Pt (110) on a Bi2TeO6 (010) substrate was studied in ML-r²SCAN+rVV10 with HSE06 band edges (remark: this method failed a lab check), where its ΦBn equals 0.7 eV. Pm-3m PrMg(100) on C2/m As2Te3(100) was studied in ML-r²SCAN+rVV10 with HSE06 band edges (remark: this method failed a lab check; 4f levels left out), where its ΦBn equals 0.3 eV. Within ML-r²SCAN+rVV10 with HSE06 band edges, Pmmn RuB2(001) on R-3m Tl2O(0001) (remark: this method failed a lab check) is found to have a ΦBn of -0.3 eV. Within ML-r²SCAN+rVV10 with HSE06 band edges, Zr2InN (0001) on a CsHgF3 (100) substrate (remark: this method failed a lab check) is found to have a ΦBn of -0.2 eV. Within ML-r²SCAN+rVV10 with HSE06 band edges, ScSe (100) on an orthorhombic SrZrO3 (010) substrate, coincidence cell 3 (remark: this method failed a lab check) is found to have a ΦBn of 0.5 eV. HfIr3 (100) on a NaCl (100) substrate was studied in ML-r²SCAN+rVV10 with HSE06 band edges (remark: this method failed a lab check), where its ΦBn equals 2.0 eV. MnSb (10-10) on a SnS (001) substrate was studied in ML-r²SCAN+rVV10 with HSE06 band edges (remark: this method failed a lab check), where its ΦBn equals 0.7 eV. Within ML-r²SCAN+rVV10 with HSE06 band edges, Ta (110) on an InTaO4 (010) substrate (remark: this method failed a lab check) is found to have a ΦBn of 1.0 eV. P6/mmm HfB2(11-20) on R-3m NaTlO2(10-11) was studied in ML-r²SCAN+rVV10 with HSE06 band edges (remark: this method failed a lab check), where its ΦBn equals -0.4 eV. Within ML-r²SCAN+rVV10 with HSE06 band edges, Ti5Si4 (001) on a GdScO3 (110) substrate (remark: this method failed a lab check; 4f levels left out) is found to have a ΦBn of 2.3 eV. Ti2AlC (0001) on a BaTiSi3O9 (0001) substrate was studied in ML-r²SCAN+rVV10 with HSE06 band edges (remark: this method failed a lab check), where its ΦBn equals 1.0 eV. Within ML-r²SCAN+rVV10 with HSE06 band edges, Pd2Si (10-10) on an AlInP2 (001) [zincblende (100)] substrate (remark: this method failed a lab check) is found to have a ΦBn of 1.2 eV. Au (100) on a SrAgP (0001) substrate was studied in ML-r²SCAN+rVV10 with HSE06 band edges (remark: this method failed a lab check), where its ΦBn equals 1.0 eV. Within ML-r²SCAN+rVV10 with HSE06 band edges, LaS (100) on a Zr3N4 (101) substrate (remark: this method failed a lab check) is found to have a ΦBn of 0.1 eV. Within ML-r²SCAN+rVV10 with HSE06 band edges, Ir (100) on a BaO (100) substrate (remark: this method failed a lab check) is found to have a ΦBn of 1.2 eV. Within ML-r²SCAN+rVV10 with HSE06 band edges, HfTe2 (0001) on a Nb2O5 (100) substrate (remark: this method failed a lab check) is found to have a ΦBn of 0.5 eV. Within ML-r²SCAN+rVV10 with HSE06 band edges, Nb (100) on an Y2Ge2O7 (001) substrate (remark: this method failed a lab check) is found to have a ΦBn of 1.0 eV. Within ML-r²SCAN+rVV10 with HSE06 band edges, LaMg3 (111) on a MgO (100) substrate (remark: this method failed a lab check) is found to have a ΦBn of 2.0 eV. Pm-3m ZrRu(110) on C2/m NiPS3(001) was studied in ML-r²SCAN+rVV10 with HSE06 band edges (remark: this method failed a lab check), where its ΦBn equals 1.2 eV. Within ML-r²SCAN+rVV10 with HSE06 band edges, Mo3Al2C (110) on a Mg3P2 (110) substrate (remark: this method failed a lab check) is found to have a ΦBn of 0.4 eV. Within ML-r²SCAN+rVV10 with HSE06 band edges, Ti (0001) on a CoAl2O4 (110) substrate (remark: this method failed a lab check) is found to have a ΦBn of 2.4 eV. Within ML-r²SCAN+rVV10 with HSE06 band edges, Ag (100) on a La2SiO5 (010) substrate, coincidence cell 2 (remark: this method failed a lab check) is found to have a ΦBn of 2.7 eV. Within ML-r²SCAN+rVV10 with HSE06 band edges, NdSe (100) on a CaZrO3 (100) substrate (remark: this method failed a lab check; 4f levels left out) is found to have a ΦBn of 0.7 eV. Within ML-r²SCAN+rVV10 with HSE06 band edges, ZrW2 (110) on a RbNdO2 (10-14) substrate (remark: this method failed a lab check; 4f levels left out) is found to have a ΦBn of 0.7 eV. Fm-3m Au(110) on C2/m Zn2V2O7(110) was studied in ML-r²SCAN+rVV10 with HSE06 band edges (remark: this method failed a lab check), where its ΦBn equals 0.4 eV. Within ML-r²SCAN+rVV10 with HSE06 band edges, In (101) on a CdAs2O6 (10-11) substrate, coincidence cell 3 (remark: this method failed a lab check) is found to have a ΦBn of 0.4 eV. Within ML-r²SCAN+rVV10 with HSE06 band edges, NiTe2 (0001) on a cubic ZrO2 (111) substrate (remark: this method failed a lab check) is found to have a ΦBn of 1.9 eV. Ta (111) on a SrO (100) substrate was studied in ML-r²SCAN+rVV10 with HSE06 band edges (remark: this method failed a lab check), where its ΦBn equals 0.4 eV. Within ML-r²SCAN+rVV10 with HSE06 band edges, Ru2Si (001) on a Lu2Si2O7 (110) substrate (remark: this method failed a lab check) is found to have a ΦBn of 2.3 eV. Within ML-r²SCAN+rVV10 with HSE06 band edges, La2BiO2 (101) on a Ba4Sb2O (001) substrate (remark: this method failed a lab check) is found to have a ΦBn of 0.4 eV. P63/mmc Pt2Si3(0001) on F-43m ZnTe(100) was studied in ML-r²SCAN+rVV10 with HSE06 band edges (remark: this method failed a lab check), where its ΦBn equals 1.3 eV. Nb (110) on a BaCl2 (100) substrate was studied in ML-r²SCAN+rVV10 with HSE06 band edges (remark: this method failed a lab check), where its ΦBn equals 1.6 eV.